ML estimates

Within ML-r²SCAN+rVV10, AgMg(110) on TaC(001) (rock salt structure) (remark: this method failed a lab check) is found to have an ideal work of separation (W_sep) of 1.65 J/m².